# Machine-learning estimates (not first-principles results)

ML-HSE06 with spin–orbit coupling run on Ga0.4375Al0.5625Sb–In0.25Al0.25Ga0.5Sb heterointerface, (001) orientation, at the in-plane lattice constant of GaAs (remark: this method failed a lab check) finished: conduction band lineup (In0.25Al0.25Ga0.5Sb measured from Al0.5625Ga0.4375Sb) = 0.02 eV
ML-hybrid DFT (HSE06) run on Cs4MgF6 [P-62m] finished: electronic dielectric constant = 2.19
ML-DFT (r2SCAN) run on CaLa2S2F4 [I4/mmm] finished: hole eff. mass = 0.89 m_0
ML-DFT (r2SCAN) run on ScPaS4 [C2/m] finished: static relative permittivity = 19.5
ML-r2SCAN+rVV10 run on hexagonal AlN(10-10) with a cubic SnTe(100) overlayer, lattice match 2 (remark: this method failed a lab check) finished: separation work = 1.03 J/m²
ML-r2SCAN with HSE06's shift run on non-crystalline In–Ge–Te (31 at.% In, 23 at.% Ge and 46 at.% Te) (remark: a learned potential made the glass; this method failed a lab check) finished: predicted band gap energy by the Tauc method = 0.35 eV
ML-DD-RSH-CAM with spin-orbit coupling run on HgBe2Te3 [Cc] finished: predicted bandgap energy = 2.12 eV
ML-r2SCAN+rVV10 run on GeSi8C9 [P31m] finished: predicted bandgap energy = 2.31 eV
ML-DFT (r2SCAN) run on amorphous HfO2 covered by ScY, with 2 interfacial O atoms per nm² (remark: a learned potential made the glass; this method failed a lab check) finished: Φm,eff = 3.34 eV
ML-DFT (r2SCAN) run on Ti2GeC [P63/mmc] finished: ρ(300 K) = 17.1 μΩ cm
ML-r2SCAN+rVV10 run on (111)-oriented Ge2WO7 surface [P-1], from the bulk band edges finished: ionization potential = 8.76 eV
ML-DFT (r2SCAN) run on (31-1)-oriented Si2AlO6 surface [P2_1/c] finished: ionization potential = 7.77 eV
ML-DFT (r2SCAN) run on (150)-oriented MnCoSn surface [Cmcm] finished: work function = 4.26 eV
ML-r2SCAN+rVV10 run on film of Pb(001) on wurtzite-structured BeO(10−10) (remark: this method failed a lab check) finished: ideal work of separation (W_sep) = 0.33 J/m²
ML-DFT-PBEsol run on ScZr4N5 [I4/m] finished: ρ(300 K) = 12.0 μΩ cm
ML-DFT (r2SCAN) run on MgCuAu2 [Pbcn] finished: bulk modulus = 121 GPa
ML-r2SCAN on a learned potential's paths run on Ba2Hf3O8 [C2/m], O_i diffusion, ion charge: -2, path: the easiest finished: migration barrier = 0.89 eV
ML-DFT (r2SCAN) run on NdOI [P4/nmm] finished: rigidity modulus = 17.4 GPa
ML-DFT (r2SCAN) run on ScCu [Pm-3m] finished: ρ(300 K) = 18.4 μΩ cm
ML-DFT (r2SCAN) run on TaTcSb [F-43m] finished: bulk modulus = 188 GPa
ML-DFT (r2SCAN) run on B-doped Pd at 800 K finished: free energy of grain boundary segregation = -0.30 eV
an ML model of a dielectric-dependent hybrid with spin–orbit coupling run on NaTaO3/Ba0.5Pb0.5TiO3 on SrTiO3(001) (remark: this method failed a lab check) finished: valence band lineup (NaTaO3 measured from Ba0.5Pb0.5TiO3) = -1.36 eV
ML-r2SCAN+rVV10 run on CsRbNp2S5 [Pm] (remark: without LO-TO splitting) finished: highest phonon wavenumber at q = 0 (without LO–TO splitting) = 331 1/cm
ML-r2SCAN+rVV10 with HSE06 band edges run on single-layer ZrNCl contacted by Zn(10-10) (remark: this method failed a lab check) finished: Schottky barrier Φn = 0.21 eV